These calculated values have been blurred a little, so none is exact

Q: What does approximate HSE06 give for Mg replacing a Zn atom paired with a Zn_Ga substitution in InGaZnO4 (P2/m) (an ordered alloy)?
A: The neutral complex dissociation energy is -0.09 eV.

Q: What does approximate HSE06 give for the C_Al-Cl_O pair in α-Al2O3 (remark: a lower state of C_Al–Cl_O(+3) may be missing; C_Al–Cl_O can rearrange into a lower defect)?
A: The ε(+3/+2) referenced to the valence band edge is 0.19 eV.

Task: estimate the approximate HSE06 result for the nearest-neighbour pair of one Sn atom in place of a host C atom and substitutional B on the C site in C (Fd-3m).
Answer: fixed-charge binding energy for B_C(-1) + Sn_C(0) + 2 h⁺ → B_C–Sn_C(+1) 3.02 eV

Q: What does approximate HSE06 give for the nearest-neighbour configuration of the Na interstitial and N substituting for O in α-quartz SiO2?
A: The binding energy (positive if they attract) (between neutral defects) is 5.27 eV.

Q: What does approximate HSE06 give for Si on Ga's site next to Zn on Ga's site in CuAu-type InGaAs2 (an ordered alloy)?
A: The binding energy of the 0 complex is 0.12 eV.

Q: What does approximate HSE06 give for one Zn atom in place of a host Ga atom directly beside a vacant Ga site in zinc-blende GaAs (remark: Zn_Ga–v_Ga can rearrange into a lower defect; v_Ga can rearrange into a lower defect)?
A: The energy lowering upon pairing, Zn_Ga(-1) + v_Ga(-2) → Zn_Ga–v_Ga(-3) is -0.47 eV.

Q: What does approximate HSE06 give for In hopping via vacancies in MgO (Fm-3m) (rock-salt, on Mg's site, paired with a vacancy of Mg, charge -1)?
A: The hopping barrier for long-range diffusion (in all three dimensions) is 2.33 eV.

Q: What does approximate HSE06 give for the nearest-neighbour pair of substitutional Hf on the Zr site and the Ti-on-Zr substitution in monoclinic ZrO2?
A: The transition level for -1/-2 relative to the VBM is 4.62 eV.

Task: estimate the approximate HSE06 result for a nearest-neighbor pair of a Ta_Hf substitution and N in place of one O atom in monoclinic HfO2 (P21/c).
Answer: binding energy (attraction positive) for N_O(-1) + Ta_Hf(0) → N_O–Ta_Hf(-1) 0.1 eV

Q: What does approximate r2SCAN give for Ti_B–V_B pair, q = -2 in BN (zinc-blende)?
A: The migration barrier (in all three dimensions) is 5.07 eV.

Q: What does approximate HSE06 give for a N vacancy beside a Li atom occupying a Ga site in wurtzite GaN?
A: The complex binding energy for total charge -1 is 1.57 eV.

Q: What does approximate HSE06 give for the Hf_La-V_La complex in A-La2O3?
A: The transition level above valence band (-2/-3) is 5.47 eV.

Task: estimate the approximate HSE06 result for a vacancy on the O sublattice immediately neighbouring a single N atom replacing O in orthorhombic Si2N2O.
Answer: fixed-charge binding energy (q = -1) -0.51 eV

Task: estimate the approximate HSE06 result for the B_C-P_Si complex in 3C-SiC.
Answer: binding energy (attraction positive) for B_C(0) + P_Si(+1) → B_C–P_Si(+1) 0.57 eV

Task: estimate the approximate r2SCAN result for the 0 state of interstitially diffusing Pt in zinc-blende GaSb.
Answer: energy barrier for diffusion (excluding formation) (in all three dimensions) 0.82 eV

Q: What does approximate HSE06 give for an empty Ga lattice site immediately neighbouring the S_P substitutional defect in zinc-blende GaP (F-43m) (remark: v_Ga can rearrange into a lower defect)?
A: The binding energy in the neutral charge state is 2.13 eV.